Surrogate-model predictions

Compound, Symmetry, System, Theory, Result
beta-Ga2O3, C2/m, nearest-neighbour pair of substitutional Sb on the Ga site and the F_O substitutional defect, ML-estimated HSE06, equilibrium binding energy at mid-gap -1.06 eV
polar orthorhombic HfO2, -, first-neighbour pair formed by a single O vacancy and one N atom in place of a host O atom, ML-predicted HSE06, binding energy of the pair in charge state +1 0.77 eV